Estimates, from a fitted model

# ML-estimated bandgap [eV]; ML-estimated melting point [K]
Ca0.5Ba0.5O is 5.04, 2335
CdGa2GeAs4 is 0.95, 1126
SmGa4Cu3O12 is 1.61, 1532
Rb2Hg2PdBr7.85Cl0.15 is 2.23, 617
Co0.36Ni0.64GeO3 (R-3, rhombohedral) is 3.25, 1675
RbFe6P7O24 is 3.26, 1256
MgIn2Te0.4Se2S1.6 is 2.05, 1256
Al0.6Ga0.4F3 (R-3c, rhombohedral) is 9.63, 1174
Sc6W0.15Te0.85O12 (R-3, rhombohedral) is 4.43, 2286
ZnAg2GeTe4 is 0.80, 940
Cs4Zn2Bi2Se7 is 1.77, 1030
Cu0.34Zn0.66Cr2Se4 is 1.04, 1412
AuSi5Te8 is 0.83, 822
Na0.5ORb1.5 is 2.73, 872
LiInFe4O8 is 1.81, 1581
Cu2SrSn0.21Ge0.79S4 is 2.36, 1246
CLaS3 is 3.12, 1275
Cd(HS)2 (P-3m1) is 3.67, 701
W17.85Mo0.15O49 is 2.33, 1819
Cs1.95Rb0.05LiInBr6 is 3.73, 796
CuGa0.17In0.83Te2 is 1.05, 1044
SnS0.96Se0.04 is 1.10, 1064
In0.3Al0.7As is 2.02, 1487
MgAg6GeSe6 is 1.18, 1042